compound  symmetry  case  functional  remark  result
AgZnHgSiTe4  I-4  As on Te's site  an ML model of the study of a defect (r2SCAN, against HSE06's band edges)  further charges may be stable  ΔH_f of the defect at E_F = E_VBM + E_g/2 in its most favorable growth limit 0.63 eV
YGaSe3  R3m  (11-20) surface  an ML model of the study of adsorption in HSE06+D4 (starting from r2SCAN's structures)  -  HSE06-D4 E_ad of C 4.37 eV